Predictions of a model fitted to DFT for known or invented materials:

ML-r²SCAN predicts that Sr2TiO4 (Fddd) has an ε<sub>∞</sub> of 3.24.